Compound; Symmetry; Theory; Result
CaIrGa4; Cmcm, #63; ML-r2SCAN; DOS(EF) 0.35 per eV per atom
NaAgLaCl5; C2/c, #15; ML-r²SCAN+rVV10; m*_DOS (electrons) 16 m_0
Au3Cd2In; P-3m1; ML-r2SCAN; C13 79 GPa
CeCrOTe2; C2/m, #12; ML-r2SCAN; spin polarization of the current 43 %